| Compound | Symmetry | System | Functional | Ionization energy [eV] |
|---|---|---|---|---|
| Mg3CoO4 | C2/m, no. 12 | (310)-oriented surface, from the bulk band edges | ML-r2SCAN+U | 4.59 |